About these data: all values are estimated by a machine-learned model of the named method and are neither calculated nor measured. Some random noise has been added.

System: a complex of one vacancy and one Mg and one Se on adjoining lattice sites in diamond cubic Si (Fd-3m); functional: ML-estimated HSE06; total neutral-cluster binding energy: 5.1 eV.
The interfacial segregation energy that ML-estimated r2SCAN assigns to the ScGa (relaxed from COD 2310243)/SiGe(110) interface with substitutional Sb on the Si site (remark: an idealized interface) is about -0.7 eV.
Using ML-estimated r2SCAN, we find that the separation energy per unit area (after relaxation, impurity kept on the side that minimizes the energy) for In(101) on Ta-ended Ta2N(0001) with a sheet density of 1.2e15 Cl atoms per cm² where the two meet (remark: not checked against measurements) is 0.1 J/m².
The ML-estimated HSE06 prediction for the E_bind for neutral defects (isolated defects minus complex) of the complex formed by a Ge substitutional on Y and a P substitutional on O in C-type Y2O3 is 5.0 eV.
The film-substrate work of separation (including relaxation, with the impurity remaining on the surface where it is more stable) that ML-estimated r2SCAN assigns to the Ag(001)/Ta2B(101) stack with an amount of C equivalent to 3/4 ML between the layers (remark: not checked against measurements) is 1.3 J/m².
If ML-estimated HSE06 is used for Al on Ge's site next to interstitial F in zinc-blende SiGe (F-43m, an ordered alloy), the resulting association energy (neutral pair from neutral constituents, positive = bound) is 1.02 eV.
The ML-estimated HSE06 result for the pairing energy (energy released on pairing) for neutral pair from neutral constituents of Zr_{Si}–Scᵢ in elemental silicon is 1.26 eV.
Using ML-estimated r2SCAN, we find that the relaxed separation energy per unit area for the TiN(001)-on-Mo5Si3(101) interface carrying C at 3.8 atoms per nm² (remark: not checked against measurements) is 1.7 J/m².
